crystal, space group, case, theory, remark, result
(0001)-oriented 1T-FeI₂ surface, -, -, ML-r2SCAN+rVV10, -, IP 5.38 eV
Ga4 O7 Sn1, #31, Mg_Ga center, ML-r2SCAN with HSE06 band edges, further charges may be stable, transition level ε(0/−1) measured from the VBM 1.28 eV
La3 Se6 Ti1, #36, -, ML-r2SCAN+rVV10, -, me* 3.8 m_0
C₂H₃CuN₄, #14, -, ML-r2SCAN meta-GGA, -, me* 2.24 m_0
Ag₃Tl deposited on a-ZrO₂, -, -, ML-r2SCAN meta-GGA, a learned potential made the glass; this method failed a lab check, effective work function 4.03 eV
(113̄)-oriented Cr1 Ga1 O6 Y2 surface, #14, from the bulk band edges, ML-HSE06 hybrid DFT, -, IP 6.78 eV
Br8 I2 In4 Pa1 Sn1, #166, -, ML-r2SCAN+rVV10, -, me* 4.7 m_0
Al2 Co1 Ni7 Pr2 Rh2, #1, -, ML-r2SCAN meta-GGA, -, Drude plasma energy ħΩ_p 2.46 eV
Ir/AlGaSb₂ (110) metal-semiconductor junction, -, -, ML-r2SCAN meta-GGA, -, interface energy 0.27 J/m²
"PbZrₓTi₁₋ₓO₃ (x = 0.5)/SrSnO₃ interface, strained to BaTiO₃ (001)", -, -, an ML model of a dielectric-dependent hybrid with spin–orbit coupling, this method failed a lab check, conduction band offset of SrSnO₃ with respect to PbZr₀.₅Ti₀.₅O₃ -0.28 eV
"InₓGa₁₋ₓSb (x = 0.625)/AlSb interface, strained to GaSb (001)", -, -, ML-HSE06 with spin–orbit coupling, this method failed a lab check, conduction band offset of AlSb with respect to In₀.₆₂₅Ga₀.₃₇₅Sb 0.62 eV
"InAs/CdS₁₋ₓSeₓ (x = 0.375) interface, strained to InP (110)", -, -, ML-HSE06 with spin–orbit coupling, this method failed a lab check, conduction band offset of CdS₀.₆₂₅Se₀.₃₇₅ with respect to InAs 0.15 eV
"amorphous AlGeOxNy (Al:Ge = 77:23, O:N = 70:30)", -, -, ML-r2SCAN with HSE06's shift, a learned potential made the glass; this method failed a lab check, predicted Tauc-plot optical bandgap 4.16 eV
BaSc2Te4, P-421m, -, ML-r2SCAN meta-GGA, -, hole effective mass 0.52 m_0
Ga3 N1 Ni2 Sb1 W1, #85, -, ML-r2SCAN meta-GGA, -, predicted band gap 0.00 eV
"amorphous SiO₂/HfO₂ with a mixed-oxide dipole layer (50% Be, 50% Tl, 10.9×10¹⁴ cations/cm²)", -, -, ML-r2SCAN meta-GGA, a learned potential made the glass; this method failed a lab check; the HfO2 is largely crystalline, change in threshold voltage -0.720 V